ML estimates for known or invented materials.

crystal, symmetry, functional, electron effective mass m* [m_e]
CaMg30MnO32, P4/mmm, ML-r2SCAN+U, 0.37
CaGdLuO4, Imma, ML-DFT-r2SCAN, 0.58
C22H12Se4, C2/c, ML-r2SCAN+rVV10, 2.9
Hf3Mg2Zn4O12, C2/c, ML-DFT-r2SCAN, 0.40
Ca3MgAl4Si6O22, P21/m, ML-DFT-r2SCAN, 0.50
GaTi4SbO12, Fdd2, ML-DFT-r2SCAN, 2.19
K2ZrSe3, Cmcm, ML-r2SCAN+rVV10, 0.69
Ge18H30F2O2P2, P-1, ML-r2SCAN+rVV10, 1.20
Cs2KHoBr6, Fm-3m, ML-r2SCAN+rVV10, 1.14
NaMn(PO4)(OH), P-1, ML-r2SCAN+U, 2.01
CaNp(PO4)2, Pnma, ML-r2SCAN+U, 16.0
Fr6Cs3LiScTl5Cl24, Fm-3m, ML-r2SCAN+rVV10, 0.56
SrSnTe2, R-3m, ML-DFT-r2SCAN, 0.262
CsLiPuSe3, Cmcm, ML-r2SCAN+rVV10, 7.8
CsPbVS4, P21/m, ML-r2SCAN+rVV10, 2.76
TlV3O9, C2/c, ML-DFT-r2SCAN, 2.9
InTa7O19, P-6c2, ML-DFT-r2SCAN, 1.37
FrHf4PSO6, P1, ML-DFT-r2SCAN, 1.32
YNb3O9, P1, ML-DFT-r2SCAN, 1.21
Mg12Se4S7O, P-1, "ML-r2SCAN, without spin-orbit coupling, over all directions", 0.35
Rb2KCdH5, I4/mcm, ML-DFT-r2SCAN, 0.67
Cs2GaI5, I4mm, ML-r2SCAN+rVV10, 0.62
C9H7Br2ScO2, Cc, ML-r2SCAN+rVV10, 8.2
Cs2Rb4Co3I8Br4, C2, ML-r2SCAN+U, 30
Bi4MnS7, P1, "ML-r2SCAN, over all directions", 0.36
Ba4SiP4, P4/mbm, ML-r2SCAN+rVV10, 0.69
K3B3O4(OH)4, Cc, ML-DFT-r2SCAN, 0.57
Ba5V5O14, C2/m, ML-r2SCAN+U, 6.7
C3H9SBr, P21/m, ML-r2SCAN+rVV10, 1.45
In6AsPS6, R3m, ML-r2SCAN+rVV10, 0.173
LiCaAl3N4, C2/m, ML-DFT-r2SCAN, 0.65
NiGaF5, Immm, ML-r2SCAN+U, 2.05